Estimated by a model fitted to DFT

At the ML-r2SCAN+rVV10 level, PtIn2(110)/lanthanum chromite (100) (remark: this method failed a lab check: work of separation) shows a work of separation per unit area of 1.25 J/m2.

According to ML-r2SCAN+rVV10, aluminum(100)/LaZn5(10-10) has a work of separation per unit area of 2.34 J/m2.

At the ML-r2SCAN+rVV10 level, ε-GaSe(0001)/GST(0001) shows a work of separation per unit area of 0.22 J/m2.

At the ML-r2SCAN+rVV10 level, Pnma BaH2(011) on I41/a BaAu2O4(112) shows a work of separation per unit area of 3.06 J/m2.

At the ML-r2SCAN+rVV10 level, SrGeTeO6(0001)/potassium arsenide (0001) shows a work of separation per unit area of 1.33 J/m2.

According to ML-r2SCAN+rVV10, indium bismuthide (001)/YPt2(100) has a work of separation per unit area of 1.92 J/m2.

According to ML-r2SCAN+rVV10, AlInP2(001) [zincblende (100)]/zinc monoantimonide (100) has a work of separation per unit area of 1.07 J/m2.

At the ML-r2SCAN+rVV10 level, the CuAu(101)/germanium dioxide (110) (rutile structure) interface (remark: this method failed a lab check: a work of adhesion's change between two substrates) shows an interface separation energy of 0.92 J/m2.